Estimates only: a machine-learned model predicted what each named method would give, and no value below is a calculation or measurement. Some random noise has been added.

The ML-r2SCAN segregation energy (minimum dopant energy over interface sites minus its energy within the semiconductor) for a single Sn atom replacing Si at the vanadium nitride (rock salt)/silicon(100) interface (remark: an idealized interface) is about -0.62 eV.
[ML-r2SCAN] The interface segregation energy (lowest-energy interface site minus semiconductor bulk site) for the Zn-on-Si substitution at the buried interface of a-TaYO4-covered silicon(100) (remark: an idealized interface; a learned potential made the glass) is -0.1 eV.
Based on ML-r2SCAN, the segregation energy (energy change on moving the dopant from inside the semiconductor to its most stable interface site) for a single Zr interstitial where Hf5Ge3 (Mn5Si3 type) meets silicon(111) (remark: an idealized interface) is estimated at -3.18 eV.
Property: segregation energy (negative when the best interface site is more stable than a site inside the semiconductor); system: a-Si0.7Ge0.3O2 on silicon(100) with S at an interstitial site at the interface (remark: an idealized interface; a learned potential made the glass); ML-r2SCAN value: -1.0 eV.
The ML-r2SCAN bulk-to-interface transfer energy (dopant energy at the best interface site minus that in the semiconductor) for an extra Ti atom between lattice sites at the interface between cobalt and silicon(100) (remark: an idealized interface) is -1.2 eV.
With the ML-r2SCAN functional, the interface segregation energy (referenced to the dopant inside the semiconductor, negative if the best interface site attracts it) for the V4As3/silicon(111) heterointerface hosting one B atom in place of a host Si atom (remark: an idealized interface) works out to -0.50 eV.
The ML-r2SCAN result for the segregation energy (negative when the best interface site is more stable than a site inside the semiconductor) of a single Sc interstitial located at the silicon(100)/a-Al0.6Si0.4O1.7 boundary (remark: an idealized interface; a learned potential made the glass) is about -2.1 eV.
Question: For substitutional Te on the Si site at the interface between potassium and silicon(111) (remark: an idealized interface), what is the segregation energy (best interface site versus semiconductor bulk, negative values favour pile-up) in ML-r2SCAN? Answer: -2.94 eV.
For reference, the ML-r2SCAN interface segregation energy for an interface between tantalum trialuminide and silicon(100) containing interstitial Ag (remark: an idealized interface) is about -0.73 eV.
If you need the best-site segregation energy for the YIr/silicon(100) interface with Bi at a site normally held by Si (remark: an idealized interface), ML-r2SCAN gives -1.2 eV.
In the ML-r2SCAN description of interstitial O sitting between the titanium aluminide (L10) film and the silicon(111) surface (remark: an idealized interface), the bulk-to-interface transfer energy (dopant energy at the best interface site minus that in the semiconductor) is about -0.7 eV.
Next is the As-on-Ge substitution at the interface of tantalum nitride (rock salt) on germanium(111) (remark: an idealized interface), where ML-r2SCAN puts the segregation energy (best interface site versus semiconductor bulk, negative values favour pile-up) at -0.9 eV.
For the interfacial segregation energy of one Al atom in place of a host Si atom at the boundary between silicon(100) and a film of a-Al0.6Ti0.4O1.7 (remark: an idealized interface; a learned potential made the glass), ML-r2SCAN yields -1.1 eV.
ML-r2SCAN segregation energy (negative when the best interface site is more stable than a site inside the semiconductor) for an interstitial Ti atom at the boundary between SiGe(100) and a film of zinc (remark: an idealized interface): -1.6 eV.
At the ML-r2SCAN level, the segregation energy (energy change on moving the dopant from inside the semiconductor to its most stable interface site) for gadolinium monosilicide on germanium(100) with one S atom in place of a host Ge atom at the interface (remark: an idealized interface) is -6.9 eV.
For Bi on the Si sublattice at the interface of silicon(110) with an overlayer of iridium (remark: an idealized interface), the ML-r2SCAN interface segregation energy is -0.9 eV.
Q: What is the ML-r2SCAN interfacial segregation energy for Be at a site normally held by Si located at the silicon(111)/cobalt monosilicide (FeSi type) boundary (remark: an idealized interface)? A: -2.3 eV.
